Machine-learning estimates for real and hypothetical materials.

Within ML-r²SCAN, rhombohedral CaIn2O(BO3)2 (R-3c) is found to have an electron Frohlich coupling of 2.25.
cubic silver bromide (AgBr) (Fm-3m) was studied in ML-r²SCAN, where its electron Frohlich coupling equals 1.51.
triclinic VZn3Ni4O16 (P1) was studied in ML-r2SCAN+rVV10 and r2SCAN, where its electron Frohlich coupling equals 2.21.
Within ML-r²SCAN, monoclinic Cs2Bi2(TeO3)3F2 (Cm) is found to have an electron Frohlich coupling of 3.9.
monoclinic RbSc(SeO3)2 (C2/m) was studied in ML-r²SCAN, where its electron Frohlich coupling equals 6.6.
Within ML-r2SCAN+rVV10 and r2SCAN, monoclinic Ag2CdPbS4 (Pc) is found to have an electron Frohlich coupling of 0.248.
Within ML-r²SCAN, double perovskite Ca2ZnTeO6 is found to have an electron Frohlich coupling of 1.94.
Within ML-r²SCAN, LaAg3Se3 (R-3) is found to have an electron Frohlich coupling of 0.70.
Within ML-r2SCAN+rVV10 and r2SCAN, Ga2S3 (C2/m) is found to have an electron Frohlich coupling of 0.96.
Within ML-r2SCAN+rVV10 and r2SCAN, RaCa3Te2Se10 (P212121) is found to have an electron Frohlich coupling of 0.91.
monoclinic Cu2As7 (C2/m) was studied in ML-r²SCAN, where its electron Frohlich coupling equals 0.0333.
tetragonal Sr5Au2O8 (I4/mmm) was studied in ML-r²SCAN, where its electron Frohlich coupling equals 2.32.
Within ML-r2SCAN+rVV10 and r2SCAN, rhombohedral TlScSe2 (R-3m) is found to have an electron Frohlich coupling of 1.87.
orthorhombic BaY2S4 (Pnma) was studied in ML-r²SCAN, where its electron Frohlich coupling equals 1.60.
Ga2Te2Se (Imm2) was studied in ML-r2SCAN+rVV10 and r2SCAN, where its electron Frohlich coupling equals 0.44.
Within ML-r2SCAN+rVV10 and r2SCAN, tetragonal KLiSe (P4/nmm) is found to have an electron Frohlich coupling of 1.58.